CuZn(110) on KCl(001) (rock salt structure) by ML-r2SCAN+rVV10 (remark: this method failed a lab check) → interfacial work of separation 0.29 J m-2
Bi₂O₃ (bismuth sesquioxide) (#166), (0001) face by ML-r2SCAN+D4 → VBM depth below vacuum 5.71 eV
AuGaBi2 (P-6m2) by ML-r2SCAN+rVV10 → estimated band gap E_g 0.00 eV
LiCu₂Al₄ (#166) by ML-r2SCAN → Drude plasma energy ħΩ_p 6.57 eV
Na₃Co(NO₂)₆ (111) (#202) by ML-r2SCAN+U → surface formation energy 0.27 J m-2
TaPd₃/Ga₂AsP(001) by ML-r2SCAN with HSE06 band edges (remark: this method failed a lab check) → Schottky barrier height for electrons 1.05 eV
glassy Al₀.₇₅Zr₀.₂Ba₀.₀₅O₁.₅₇₅ by ML-r2SCAN+rVV10 (remark: a learned potential made the glass) → E 137 GPa
Ru alloyed with Ba (T = 500 K) by ML-r2SCAN → ΔG_seg at grain boundaries -1.94 eV